Surrogate-model predictions

At the estimated r2SCAN+rVV10 level, PbZrO3(001) (Pbam) deposited on ScF3(100) (Pm-3m) shows an interfacial work of separation of 1.2 J/m^2. At the estimated r2SCAN+rVV10 level, AlP(110) (F-43m) deposited on LiC(011) (Immm) shows an interfacial work of separation of 0.7 J/m^2. At the estimated r2SCAN+rVV10 level, Tl(0001) on TaSi2(0001) (C40 structure) (remark: this method has passed no lab check, and failed one on pairs that react) shows an interfacial work of separation of 1.5 J/m^2. According to estimated r2SCAN+rVV10, Cmcm CaTi2O4(021) on Pm-3m AuZn(110) has an interfacial work of separation of 2.5 J/m^2. At the estimated r2SCAN+rVV10 level, In(101) (I4/mmm) deposited on Co(111) (Fm-3m) shows an interfacial work of separation of 2.4 J/m^2. According to estimated r2SCAN+rVV10, V2GaC(0001) (P63/mmc) deposited on YB12(111) (Fm-3m) has an interfacial work of separation of 7.7 J/m^2. According to estimated r2SCAN+rVV10, P-6m2 WC(11-20) on Fm-3m Th(100) has an interfacial work of separation of 3.7 J/m^2. At the estimated r2SCAN+rVV10 level, Mn5Ge3(10-10) (P63/mcm) deposited on MnIr(110) (P4/mmm) shows an interfacial work of separation of 3.6 J/m^2. At the estimated r2SCAN+rVV10 level, NdZn(111) (Pm-3m) deposited on Nb2C(201) (Pnma) shows an interfacial work of separation of 3.2 J/m^2. At the estimated r2SCAN+rVV10 level, Fm-3m Co2FeGa(100) on Pnma BiCuS2(001) (remark: this method failed a lab check: work of separation) shows an interfacial work of separation of 1.9 J/m^2. According to estimated r2SCAN+rVV10, Pd3Te2(010) (Cmcm) deposited on CuInSe2(110) (I-42d) (remark: this method failed a lab check: work of separation) has an interfacial work of separation of 0.9 J/m^2. At the estimated r2SCAN+rVV10 level, CrB4(101) (Pnnm) deposited on LaPt2(100) (Fd-3m) shows an interfacial work of separation of 3.1 J/m^2. According to estimated r2SCAN+rVV10, RbCaF3(100) (Pm-3m) deposited on NaF(100) (Fm-3m) has an interfacial work of separation of 0.8 J/m^2. At the estimated r2SCAN+rVV10 level, an Al(001) coating on A-type sesquioxide-structured La2O3(0001) (remark: this method failed a lab check: a work of adhesion's change between two substrates) shows an interfacial work of separation of 1.1 J/m^2. According to estimated r2SCAN+rVV10, HfH2(101) (I4/mmm) deposited on LaTe(100) (Fm-3m) has an interfacial work of separation of 1 J/m^2. At the estimated r2SCAN+rVV10 level, TiRu(100) (Pm-3m) deposited on PtSn(10-11) (P63/mmc) shows an interfacial work of separation of 4.2 J/m^2. At the estimated r2SCAN+rVV10 level, Pa-3 PdSb2(111) on P63/mmc WSe2(0001) (remark: this method failed a lab check: work of separation) shows an interfacial work of separation of 0.8 J/m^2. At the estimated r2SCAN+rVV10 level, P4/nmm TmOI(001) on Cmc21 SrBi2Ta2O9(100) shows an interfacial work of separation of 0.3 J/m^2. At the estimated r2SCAN+rVV10 level, Ag(100) (Fm-3m) deposited on PtTe(0001) (R-3m) shows an interfacial work of separation of 1.2 J/m^2. According to estimated r2SCAN+rVV10, Li(111) (Im-3m) deposited on Lu2Si2O7(010) (C2/m) (remark: this method failed a lab check: work of separation) has an interfacial work of separation of 1.5 J/m^2. At the estimated r2SCAN+rVV10 level, Th(100) (Fm-3m) deposited on RbBr(100) (Fm-3m) (remark: this method failed a lab check: work of separation) shows an interfacial work of separation of 0.4 J/m^2. At the estimated r2SCAN+rVV10 level, Ta5Si3(101) (I4/mcm) deposited on K3P(10-10) (P63/mmc) (remark: this method failed a lab check: work of separation) shows an interfacial work of separation of 1.3 J/m^2. According to estimated r2SCAN+rVV10, IrO2(110) (P42/mnm) deposited on RbAlF4(001) (P4/mbm) (remark: this method failed a lab check: work of separation) has an interfacial work of separation of 0.2 J/m^2. According to estimated r2SCAN+rVV10, Nb3Se4(11-20) (P63/m) deposited on SiO2(110) (I-42d) (remark: this method failed a lab check: work of separation) has an interfacial work of separation of 1.2 J/m^2. At the estimated r2SCAN+rVV10 level, RbH(110) (Fm-3m) deposited on AlSb(100) (F-43m) shows an interfacial work of separation of 1.2 J/m^2. At the estimated r2SCAN+rVV10 level, NbRh3(100) (Pm-3m) deposited on YSi2(101) (I41/amd) shows an interfacial work of separation of 4.7 J/m^2. According to estimated r2SCAN+rVV10, P21/m ZrTe3(001) on Im-3m Nb(100) has an interfacial work of separation of 2.6 J/m^2. At the estimated r2SCAN+rVV10 level, HfSi(210) (Pnma) deposited on K3AuO(100) (Pm-3m) (remark: this method failed a lab check: work of separation) shows an interfacial work of separation of 0.8 J/m^2. At the estimated r2SCAN+rVV10 level, Ta2Ni(110) (I4/mcm) deposited on Cr2AlC(0001) (P63/mmc) shows an interfacial work of separation of 5.7 J/m^2. According to estimated r2SCAN+rVV10, In(101) (I4/mmm) deposited on BN(111)B (F-43m) (remark: this method failed a lab check: work of separation) has an interfacial work of separation of 1.2 J/m^2. At the estimated r2SCAN+rVV10 level, Immm V3B4(110) on P4/mmm FePd(001) shows an interfacial work of separation of 5.3 J/m^2. According to estimated r2SCAN+rVV10, Fm-3m NbC(100) on I41/amd Sn(110) has an interfacial work of separation of 1.2 J/m^2.